Estimates, from a fitted model

Columns: ML-estimated average volume per atom [Å³ per atom]; ML-estimated Debye temperature [K]; ML-estimated highest zone-centre phonon frequency [cm^-1]; ML-estimated shear modulus [GPa]; ML-estimated temperature of fusion [K]
CdCu₂SiSe₄ | 22, 238, 421, 24, 1200
LuMn₄Si₂ | 14.2, 427, 404, 78, 1600
CoCrC₂O₃F₅ | 13.5, 335, 1598, 20, 790
HfMgGa | 19.3, 311, 302, 58, 1500
Ni₈In₃ | 13.1, 300, 266, 52, 1300
InCsP₃H₅O₁₂ (space group Cc) | 12.5, 322, 2525, 18, 870
ZrH₅Si₅Br₃ | 20, 218, 1903, 10, 650
Ge₀.₉₉Si₀.₀₁As | 23, 248, 307, 26, 860
W₂CdTi₃Nd₂O₁₆ | 12.4, 392, 886, 55, 1700
NaFeSe2O6 | 13.8, 325, 867, 23, 920
Bi₂SmClS₄ | 24, 221, 299, 26, 1300
InEu₂Si₃ | 24, 263, 347, 38, 1400
BaSbPt2 | 24, 172, 177, 26, 1600
Bi₈Na₂Se₁₃ | 28, 168, 173, 18, 1000
Pr3Mn29Si4P10 | 13.7, 425, 450, 76, 1500
GaPr₇H₅Cl₂O₂ | 19.0, 285, 946, 35, 1500
Be₄MoAg | 10.7, 550, 672, 100, 1600
Zr₁₂Eu₃K₉O₃₂F₂ | 14.4, 465, 741, 62, 2000
K4Ge2Hg5 | 31, 134, 207, 10, 670
ZrSe0.44Pt2.56 | 16.8, 264, 203, 73, 2000
KNbB2O6 | 12.9, 418, 1306, 32, 1300
Cu₄CaSb₂ | 18.3, 222, 206, 21, 1200
Hf0.3Au0.7Rh2 | 15.0, 302, 233, 90, 1900
Cr₂BaRbF₉ | 15.0, 308, 627, 25, 1200